Estimates from a network trained on simulations:

Formula  Functional  Electron barrier [eV]
Pt3Sn(111) on Hf-ended SrHfO3(101) (orthorhombic perovskite structure)  ML-r2SCAN+rVV10 with HSE06 band edges  3.2